Surrogate-model predictions

Ir(001) on TiO2(001) (brookite structure) / ML-estimated r²SCAN+rVV10 (remark: this method failed a lab check: a work of adhesion's change between two substrates) / work of separation 1.41 J/m²
PdCoO₂ (011̄5) [R3̄m] on KInTe₂ (100) [I4/mcm] / ML-estimated r²SCAN+rVV10 (remark: this method failed a lab check: work of separation) / work of separation 1.09 J/m²
ScPd₃ (110) [Pm3̄m] on LaCuO₃ (011̄2) [R3̄c] / ML-estimated r²SCAN+rVV10 / work of separation 4.44 J/m²
AgCuS (001) [Cmcm] on MgTe (101̄0) [P6₃mc] / ML-estimated r²SCAN+rVV10 / work of separation 0.83 J/m²
Cu (111) [Fm3̄m] on NaHoS₂ (0001) [R3̄m] / ML-estimated r²SCAN+rVV10 (remark: this method failed a lab check: work of separation) / work of separation 0.4 J/m²
CrB (010) [Cmcm] on Y₂BiO₂ (103) [I4/mmm] / ML-estimated r²SCAN+rVV10 / work of separation 2.42 J/m²
Ta₂C (0001) [P3̄m1] on 4H SiC (0001)A / ML-estimated r²SCAN+rVV10 (remark: this method failed a lab check: work of separation) / work of separation 5.39 J/m²
β-silicon nitride-type Si₃N₄ (0001) with a Bi (0001) overlayer / ML-estimated r²SCAN+rVV10 (remark: this method failed its lab check) / work of separation 0.49 J/m²